Estimated by a model fitted to DFT

formula & theory & remark & ideal work of separation [J/m²] \\
\hline
LaN(100) covered by Hf$_5$Ge$_3$(10$\bar{1}$0) & ML-estimated r2SCAN+rVV10 & this method failed a lab check: work of separation & 2.73 \\
Sr$_3$SnO(100) covered by Mn$_5$Ge$_3$(10$\bar{1}$0) & ML-estimated r2SCAN+rVV10 & - & 1.5 \\